Values estimated by a neural network for real and hypothetical materials (not first-principles results).

Calculations on Pnma PtSi(100) on I-42d AgAlSe2(110) with ML-r2SCAN+rVV10 (remark: this method failed a lab check) yield a separation work of 1.3 J m⁻².